Estimates from a network trained on simulations for known or invented materials (not simulated directly)

ML-HSE06 gives triclinic Sb<sub>4</sub>H<sub>20</sub>B<sub>6</sub>N<sub>2</sub>O<sub>14</sub> [P-1, No. 2] an estimated E<sub>g</sub> of 5.33 eV.
ML-HSE06 gives Li2AuBr6 [P-1] an estimated E<sub>g</sub> of 1.43 eV.